Surrogate-model predictions

Q: What does ML-predicted HSE06 give for a single Fe atom replacing Ga adjacent to the Co interstitial in β-Ga2O3 (remark: shallow levels aren't counted)?
A: The transition level for +2/+1 relative to the VBM is 2.46 eV.

Q: What does ML-predicted HSE06 give for the Co_i-Li_i complex in diamond cubic Si (space group Fd-3m) (remark: shallow levels aren't counted)?
A: The energy of the +2/+1 transition above the valence band top is 0.68 eV.